formula	symmetry	case	theory	remark	(−/0) defect level above the top of the valence band [eV]
Sr6Pd5O15	C2	O vacancy	ML-HSE06 hybrid DFT	further charges may be stable	1.5
KNb₃O₈	#63	Hf dopant on a Nb site (HfNb)	ML-r2SCAN with HSE06 band edges	further charges may be stable	1.3
CdB₄Sb₄Te	#160	Sb vacancy (VSb)	ML-DD-RSH-CAM	further charges may be stable	0.3
Ge₃N₄	#176	Ni dopant on a Ge site (NiGe)	ML-r2SCAN with HSE06 band edges	further charges may be stable	1.2
Ba₂PrTmHg₂S₇	#2	N dopant on a S site (NS)	ML-r2SCAN+rVV10 with HSE06 band edges	further charges may be stable; 4f levels left out	0.8
BiTaO₄	#52	Fe dopant on a Ta site (FeTa)	ML-r2SCAN with HSE06 band edges	further charges may be stable	1.4
BeCd4Te5	R3m	Cd on Te's site	ML-DD-RSH-CAM	further charges may be stable	1.8
Sc₂O₃	#206	Zr dopant on a Sc site (ZrSc)	ML-r2SCAN meta-GGA	further charges may be stable	5.1
CuAlGeS4	I-4	N on S's site	ML-r2SCAN with HSE06 band edges	further charges may be stable	1.2
Hg₂ZnSnS₄	#31	Hg vacancy (VHg)	ML-HSE06 hybrid DFT	further charges may be stable	0.3
YAlS3	Pna21	Br on S's site	ML-HSE06 hybrid DFT	further charges may be stable	3.5
Ga8SbAs7	F-43m	C on Sb's site	ML-r2SCAN with HSE06 band edges	further charges may be stable	0.0
Tl₂BaCr₂O₈	#166	Sn dopant on a Cr site (SnCr)	ML-HSE06 hybrid DFT	further charges may be stable	1.7
Ba₄MgSi₂N₆	#70	K dopant on a Ba site (KBa)	ML-r2SCAN with HSE06 band edges	further charges may be stable	0.5
AcSnSbO₆	#163	vanadium dopant on a Sn site	ML-DD-RSH-CAM	further charges may be stable	3.9
Zn₂SnO₄	#74	N dopant on an O site (NO)	ML-r2SCAN with HSE06 band edges	further charges may be stable	1.5